Estimates from a network trained on simulations (not first-principles results):

## W (110)/SnO2 (100)
ML-r2SCAN+rVV10 with HSE06 band edges results
Schottky barrier height for electrons: -0.5 eV